Estimated by a model fitted to DFT

When YCu$_5$(11$\bar{2}$1) (P6/mmm) on top of MnTe(10$\bar{1}$2) (P6$_3$/mmc) is calculated with estimated r2SCAN+rVV10 (remark: this method failed a lab check: work of separation), the interfacial work of separation is 1.7 J/m^2.
We ran estimated r2SCAN+rVV10 on W(110) (Im$\bar{3}$m) on top of MgPd(111) (Pm$\bar{3}$m) and found that its interfacial work of separation is 3.5 J/m^2.
When Ta$_3$B$_2$(100) (P4/mbm) on top of Ta$_4$AlC$_3$(0001) (P6$_3$/mmc) is calculated with estimated r2SCAN+rVV10, the interfacial work of separation is 5 J/m^2.
When Nb$_3$Se$_4$(10$\bar{1}$0) (P6$_3$/m) on top of ZnO(10$\bar{1}$0) (P6$_3$mc) is calculated with estimated r2SCAN+rVV10 (remark: this method failed a lab check: work of separation), the interfacial work of separation is 1.2 J/m^2.
When TbHg(111) (Pm$\bar{3}$m) on top of MgS(100) (Fm$\bar{3}$m) is calculated with estimated r2SCAN+rVV10 (remark: this method failed a lab check: work of separation), the interfacial work of separation is 1 J/m^2.
When ZnIn$_2$Se$_4$(001) (I$\bar{4}$) on top of Ca$_3$WO$_6$(001) (P2$_1$/c) is calculated with estimated r2SCAN+rVV10, the interfacial work of separation is 1.2 J/m^2.
We ran estimated r2SCAN+rVV10 on ZnSe(100) (F$\bar{4}$3m) on top of Ba$_2$ZnN$_2$(001) (I4/mmm) and found that its interfacial work of separation is 1.4 J/m^2.
We ran estimated r2SCAN+rVV10 on Gd$_2$BiO$_2$(101) (I4/mmm) on top of Sb$_2$Se$_3$(100) (Pnma) (remark: this method failed a lab check: work of separation) and found that its interfacial work of separation is 0.6 J/m^2.
When HfGe$_2$(021) (Cmcm) on top of Nb(110) (Im$\bar{3}$m) is calculated with estimated r2SCAN+rVV10, the interfacial work of separation is 3.4 J/m^2.
We ran estimated r2SCAN+rVV10 on PtCoO$_2$(0001) (R$\bar{3}$m) on top of BaMoO$_3$(100) (Pm$\bar{3}$m) and found that its interfacial work of separation is 3.4 J/m^2.
We ran estimated r2SCAN+rVV10 on GaP(110) (F$\bar{4}$3m) on top of NaCl(110) (Fm$\bar{3}$m) and found that its interfacial work of separation is 0.7 J/m^2.
When Pnnm OsP2(101) on P-4m2 InGaAs2(100) [zincblende (110)] is calculated with estimated r2SCAN+rVV10, the interfacial work of separation is 1.5 J/m^2.